Machine-learning estimates, not calculations

Compound & Method & Remark & Work of separation [J/m²] \\
\hline
BaBiO₃(010) (C2/m) with a CuAl(112̄) (C2/m) overlayer & estimated r²SCAN+rVV10 & this method failed a lab check: work of separation & 2.84 \\
HfB₂(0001) (P6/mmm) with a W₂B(211) (I4/mcm) overlayer & estimated r²SCAN+rVV10 & - & 6.03 \\
TiRu(110) (Pm3̄m) with a CoSi₂(110) (Fm3̄m) overlayer & estimated r²SCAN+rVV10 & - & 4.54 \\
Ge₄As₂Te₇(0001) (R3̄m) with a Cu(100) (Fm3̄m) overlayer & estimated r²SCAN+rVV10 & this method failed a lab check: work of separation & 1.28 \\
P63/mmc Tl(0001) on Cmmm Ta5B6(111) & estimated r²SCAN+rVV10 & - & 1.91 \\
Pt(111) on TaN-ended Ta2N(10−11) (ε-Fe2N structure) & estimated r²SCAN+rVV10 & this method has passed no lab check, and failed one on pairs that react & 3.88 \\
I4/mcm Nb5Ge3(101) on P-3m1 MgBe2N2(0001) & estimated r²SCAN+rVV10 & this method failed a lab check: work of separation & 1.81 \\
SrMnO₃(111) (Pm3̄m) with a HfIr₃(111) (Pm3̄m) overlayer & estimated r²SCAN+rVV10 & this method failed a lab check: work of separation & 3.05 \\